Estimates only: a machine-learned model predicted what each named method would give, and no value below is a calculation or measurement. Some random noise has been added.

For a single Ag interstitial in the interfacial region of amorphous Ca0.8Ge0.2O1.2/SiGe(001) (remark: an idealized interface; a learned potential made the glass), the dopant segregation energy expected from surrogate r2SCAN is -1.11 eV.
In this work, the interfacial work of separation for the Au(001)/β-gallia-type Ga2O3(010) junction incorporating B at 1 monolayer coverage (remark: this method failed a lab check: a work of adhesion's change between two substrates) at the surrogate r2SCAN+rVV10 level is 2.1 J/m2.
In this work, the interface segregation energy (lowest-energy interface site minus semiconductor bulk site) for an interface between Pt2Si and SiGe(001) containing Sb on the Si sublattice (remark: an idealized interface) at the surrogate r2SCAN level is about -0.23 eV.
Entry for a single Ga atom replacing Si immediately neighbouring an interstitial Zn atom in 4H-SiC: surrogate HSE06 pair binding strength (energy by which the neutral pair lies below its separate neutral constituents) = 3.7 eV.
In the case of substitutional Li on the In site directly beside Ti occupying one In site in bixbyite In2O3 (remark: all defects neutral), the pairwise binding energy from surrogate HSE06 is 2.7 eV.
According to surrogate HSE06, the total association energy (energy released when the vacancy and all dopants come together, all species neutral) for the vacancy-dopant cluster SeIn2V in Si (Fd-3m) equals 6.0 eV.
The short answer is that the surrogate r2SCAN best-site segregation energy (interface minus semiconductor interior) for amorphous Dy0.9Si0.1O1.55 on SiGe(001) with interstitial B at the interface (remark: an idealized interface; a learned potential made the glass) is about -7.1 eV.
The short answer is that the surrogate r2SCAN segregation energy per dopant atom for the Li/Ge(111) interface with Mg at a site normally held by Ge (remark: an idealized interface) is -1.02 eV.
In the surrogate r2SCAN description of the Cu(001)/Ta-ended aluminium diboride-type TaB2(0001) boundary decorated with Al at a dose of 2.3e14 cm^-2 (remark: not checked against measurements), the relaxed separation work is about 3.66 J/m2.
Checked the surrogate HSE06 total cluster binding energy for a monovacancy with one S and three C substituted in its first shell in Ge (Fd-3m) (remark: all defects neutral) and got 3.32 eV.
Here the best-site segregation energy (interface minus semiconductor interior) for interstitial O in the interfacial region of Al/Si(111) (remark: an idealized interface) is given by surrogate r2SCAN as -1.1 eV.
